Ge₂Bi₃AtO₈ (space group Cmcm) was studied in ML-r2SCAN, where its predicted least direct gap slope with log volume equals -1.97 eV.
Within ML-r2SCAN+rVV10, ScTeSe₃ (space group R3̄) is found to have a predicted least direct gap slope with log volume of 1.73 eV.